Surrogate-model predictions

{"compound": "CaF2", "space_group": "Fm-3m", "system": "Nb migration by the interstitial mechanism, fluorite-type, charge +5", "method": "surrogate r2SCAN", "migration barrier [eV]": 3.22}
{"compound": "WS2", "space_group": "P63/mmc", "system": "Mo migration by the interstitial mechanism, bulk 2H, charge +4", "method": "ML-predicted r2SCAN", "migration barrier [eV]": 1.45}
{"compound": "Y3Al5O12", "space_group": "Ia-3d", "system": "Sb migration by the interstitial mechanism, garnet, charge -1", "method": "ML-estimated r2SCAN", "migration barrier [eV]": 0.72}
{"compound": "polar orthorhombic HfO2", "system": "diffusion of interstitial arsenic, q = 0", "method": "surrogate r2SCAN", "migration barrier [eV]": 1.07}
{"compound": "CdTe", "system": "diffusion of the Hf(Cd)-Vac(Cd) complex, q = 0", "method": "estimated HSE06", "migration barrier [eV]": 1.36}
{"compound": "Mo", "system": "diffusion of the Se(Mo)-Vac(Mo) complex", "method": "ML-r2SCAN", "migration barrier [eV]": 1.6}
{"compound": "hexagonal BN", "system": "diffusion of interstitial palladium, q = +1", "method": "ML-estimated r2SCAN", "migration barrier [eV]": 0.16}
{"compound": "WSe2", "space_group": "P63/mmc", "system": "Au migration by the interstitial mechanism, bulk 2H, charge +1", "method": "ML-estimated r2SCAN", "migration barrier [eV]": 0.73}
{"compound": "C", "space_group": "Fd-3m", "system": "Te migration by the vacancy mechanism, diamond-cubic, on C's site, paired with a vacancy of C, charge -2", "method": "ML-estimated HSE06", "migration barrier [eV]": 10.07}
{"compound": "orthorhombic YF3", "system": "diffusion of the Se(F)-Vac(F) complex, q = 0", "method": "ML-r2SCAN", "migration barrier [eV]": 1.54}
{"compound": "bixbyite Sc2O3", "system": "diffusion of interstitial iron, q = +3", "method": "ML-predicted HSE06", "migration barrier [eV]": 1.67}
{"compound": "Si", "system": "diffusion of the Ta(Si)-Vac(Si) complex, q = 0", "method": "ML-predicted HSE06", "migration barrier [eV]": 2.19}